crystal, space group, method, maximum integrated spin magnetization within an atomic sphere [μB]
NbCrCo, Imma, ML-r2SCAN, 1.4
Mg2Mn2Ge2C, C2/m, ML-r2SCAN, 2.6